At the ML model of a dielectric-dependent hybrid + spin-orbit coupling level, the β-Ga1.25Al0.75O3/β-Al0.75In0.5Ga0.75O3 heterojunction (substrate: β-Al0.75Ga1.25O3(−201)) (remark: this method failed a lab check) shows a VBM of β-Al0.75Ga1.25O3 relative to β-Al0.75In0.5Ga0.75O3 of -0.5 eV. According to an ML model of a dielectric-dependent hybrid + spin-orbit coupling, the Sr0.5Pb0.5Sn0.75Ti0.25O3/KTaO3 heterojunction (substrate: CaZrO3(001)) (remark: this method failed a lab check) has a VBM of Sr0.5Pb0.5Sn0.75Ti0.25O3 relative to KTaO3 of 0.7 eV. According to an ML model of a dielectric-dependent hybrid + spin-orbit coupling, β-Al0.5In0.5GaO3/β-AlGaO3 on β-AlGaO3(001) (remark: this method failed a lab check) has a VBM of β-Al0.5In0.5GaO3 relative to β-AlGaO3 of 0.5 eV. At the ML model of a dielectric-dependent hybrid + spin-orbit coupling level, LaGa0.75Sc0.25O3/YSc0.25In0.75O3 on BaTiO3(001) (remark: this method failed a lab check) shows a VBM of LaGa0.75Sc0.25O3 relative to YSc0.25In0.75O3 of 0.0 eV. According to an ML model of a dielectric-dependent hybrid + spin-orbit coupling, BaSnO3/YGaO3 on AgNbO3(001) (remark: this method failed a lab check) has a VBM of BaSnO3 relative to YGaO3 of -0.6 eV. At the ML model of a dielectric-dependent hybrid + spin-orbit coupling level, the YIn0.75Al0.25O3/LaGaO3 heterojunction (substrate: KTa0.5Sb0.5O3(001)) (remark: this method failed a lab check) shows a VBM of YAl0.25In0.75O3 relative to LaGaO3 of 0.1 eV. According to an ML model of a dielectric-dependent hybrid + spin-orbit coupling, BaZr0.5Sn0.5O3/LaScO3 on SrZr0.75Sn0.25O3(001) (remark: this method failed a lab check) has a VBM of BaZr0.5Sn0.5O3 relative to LaScO3 of -0.5 eV. At the ML model of a dielectric-dependent hybrid + spin-orbit coupling level, the BaTiO3/LaAlO3 heterojunction (substrate: YIn0.75Lu0.25O3(001)) (remark: this method failed a lab check) shows a VBM of BaTiO3 relative to LaAlO3 of 0.1 eV. According to an ML model of a dielectric-dependent hybrid + spin-orbit coupling, the β-AlGaO3/β-Lu2O3 heterojunction (substrate: β-Al1.5Ga0.5O3(−201)) (remark: this method failed a lab check) has a VBM of β-AlGaO3 relative to β-Lu2O3 of -1.0 eV. At the ML model of a dielectric-dependent hybrid + spin-orbit coupling level, the KSb0.75Nb0.25O3/AgNbO3 heterojunction (substrate: PbZr0.75Ti0.25O3(001)) (remark: this method failed a lab check) shows a VBM of KNb0.25Sb0.75O3 relative to AgNbO3 of -0.9 eV. According to an ML model of a dielectric-dependent hybrid + spin-orbit coupling, the β-AlGaO3/β-Ga1.75In0.25O3 heterojunction (substrate: β-Al0.5Ga1.5O3(001)) (remark: this method failed a lab check) has a VBM of β-AlGaO3 relative to β-In0.25Ga1.75O3 of -0.2 eV. According to an ML model of a dielectric-dependent hybrid + spin-orbit coupling, the β-Ga1.75In0.25O3/β-Al1.25In0.5Ga0.25O3 heterojunction (substrate: β-Al1.25Ga0.75O3(001)) (remark: this method failed a lab check) has a VBM of β-In0.25Ga1.75O3 relative to β-Al1.25In0.5Ga0.25O3 of 0.1 eV. According to an ML model of a dielectric-dependent hybrid + spin-orbit coupling, the NaTaO3/KTaO3 heterojunction (substrate: LaGaO3(001)) (remark: this method failed a lab check) has a VBM of NaTaO3 relative to KTaO3 of -0.1 eV. According to an ML model of a dielectric-dependent hybrid + spin-orbit coupling, β-AlIn0.25Ga0.75O3/β-Al0.75In0.5Ga0.75O3 on β-Al0.25Ga1.75O3(001) (remark: this method failed a lab check) has a VBM of β-AlIn0.25Ga0.75O3 relative to β-Al0.75In0.5Ga0.75O3 of -0.3 eV. According to an ML model of a dielectric-dependent hybrid + spin-orbit coupling, AgNbO3/AgSbO3 on SrTiO3(001) (remark: this method failed a lab check) has a VBM of AgNbO3 relative to AgSbO3 of 0.2 eV. According to an ML model of a dielectric-dependent hybrid + spin-orbit coupling, the K0.5Ag0.5Ta0.5Nb0.5O3/Bi0.5La0.5ScO3 heterojunction (substrate: CaTiO3(001)) (remark: this method failed a lab check) has a VBM of K0.5Ag0.5Ta0.5Nb0.5O3 relative to La0.5Bi0.5ScO3 of -0.6 eV. According to an ML model of a dielectric-dependent hybrid + spin-orbit coupling, β-AlGaO3/β-In0.25Ga1.75O3 on β-Al0.5In0.25Ga1.25O3(−201) (remark: this method failed a lab check) has a VBM of β-AlGaO3 relative to β-In0.25Ga1.75O3 of -0.3 eV. At the ML model of a dielectric-dependent hybrid + spin-orbit coupling level, the β-Ga1.75In0.25O3/β-In0.5Al0.5GaO3 heterojunction (substrate: β-Al0.75Ga1.25O3(−201)) (remark: this method failed a lab check) shows a VBM of β-In0.25Ga1.75O3 relative to β-Al0.5In0.5GaO3 of -0.3 eV. According to an ML model of a dielectric-dependent hybrid + spin-orbit coupling, the LaY0.5Al0.5O3/BaSnO3 heterojunction (substrate: BaTiO3(001)) (remark: this method failed a lab check) has a VBM of LaAl0.5Y0.5O3 relative to BaSnO3 of 0.6 eV. At the ML model of a dielectric-dependent hybrid + spin-orbit coupling level, the Sr0.5Pb0.5Hf0.25Sn0.75O3/LaScO3 heterojunction (substrate: NdScO3(001)) (remark: this method failed a lab check) shows a VBM of Sr0.5Pb0.5Hf0.25Sn0.75O3 relative to LaScO3 of 0.6 eV. At the ML model of a dielectric-dependent hybrid + spin-orbit coupling level, the LaSc0.75Al0.25O3/LaScO3 heterojunction (substrate: SrZr0.75Sn0.25O3(001)) (remark: this method failed a lab check) shows a VBM of LaAl0.25Sc0.75O3 relative to LaScO3 of 0.0 eV. According to an ML model of a dielectric-dependent hybrid + spin-orbit coupling, NaNbO3/CaHf0.5Ti0.5O3 on SrTiO3(001) (remark: this method failed a lab check) has a VBM of NaNbO3 relative to CaHf0.5Ti0.5O3 of 0.1 eV. At the ML model of a dielectric-dependent hybrid + spin-orbit coupling level, the β-Al0.25In0.5Ga1.25O3/β-Ga1.75In0.25O3 heterojunction (substrate: β-Ga2O3(−201)) (remark: this method failed a lab check) shows a VBM of β-Al0.25In0.5Ga1.25O3 relative to β-In0.25Ga1.75O3 of 0.2 eV. According to an ML model of a dielectric-dependent hybrid + spin-orbit coupling, the Pb0.5Ba0.5SnO3/SrTi0.25Sn0.75O3 heterojunction (substrate: LaScO3(001)) (remark: this method failed a lab check) has a VBM of Ba0.5Pb0.5SnO3 relative to SrSn0.75Ti0.25O3 of 0.4 eV. At the ML model of a dielectric-dependent hybrid + spin-orbit coupling level, the β-Al1.5In0.25Ga0.25O3/β-Al0.25In0.5Ga1.25O3 heterojunction (substrate: β-Al0.5Ga1.5O3(−201)) (remark: this method failed a lab check) shows a VBM of β-Al1.5In0.25Ga0.25O3 relative to β-Al0.25In0.5Ga1.25O3 of -0.6 eV. At the ML model of a dielectric-dependent hybrid + spin-orbit coupling level, the β-Ga1.25Al0.75O3/β-In0.5Al0.5GaO3 heterojunction (substrate: β-AlIn0.25Ga0.75O3(−201)) (remark: this method failed a lab check) shows a VBM of β-Al0.75Ga1.25O3 relative to β-Al0.5In0.5GaO3 of -0.5 eV. According to an ML model of a dielectric-dependent hybrid + spin-orbit coupling, the BiY0.75Al0.25O3/BiLuO3 heterojunction (substrate: AgNbO3(001)) (remark: this method failed a lab check) has a VBM of BiAl0.25Y0.75O3 relative to BiLuO3 of -0.1 eV. According to an ML model of a dielectric-dependent hybrid + spin-orbit coupling, the β-Ga0.75Al1.25O3/β-In0.5Al1.5O3 heterojunction (substrate: β-Al0.5Ga1.5O3(−201)) (remark: this method failed a lab check) has a VBM of β-Al1.25Ga0.75O3 relative to β-Al1.5In0.5O3 of -0.3 eV. According to an ML model of a dielectric-dependent hybrid + spin-orbit coupling, the PbTi0.75Zr0.25O3/SrTi0.75Zr0.25O3 heterojunction (substrate: SrZrO3(001)) (remark: this method failed a lab check) has a VBM of PbZr0.25Ti0.75O3 relative to SrZr0.25Ti0.75O3 of 0.7 eV. According to an ML model of a dielectric-dependent hybrid + spin-orbit coupling, the Pb0.5Ba0.5ZrO3/Ba0.5Sr0.5Hf0.75Sn0.25O3 heterojunction (substrate: SrZrO3(001)) (remark: this method failed a lab check) has a VBM of Ba0.5Pb0.5ZrO3 relative to Ba0.5Sr0.5Hf0.75Sn0.25O3 of 1.0 eV. According to an ML model of a dielectric-dependent hybrid + spin-orbit coupling, AgTaO3/SrTiO3 on AgNbO3(001) (remark: this method failed a lab check) has a VBM of AgTaO3 relative to SrTiO3 of 0.3 eV. According to an ML model of a dielectric-dependent hybrid + spin-orbit coupling, LaAl0.5Lu0.5O3/SrHf0.75Sn0.25O3 on SrZrO3(001) (remark: this method failed a lab check) has a VBM of LaAl0.5Lu0.5O3 relative to SrHf0.75Sn0.25O3 of 0.8 eV.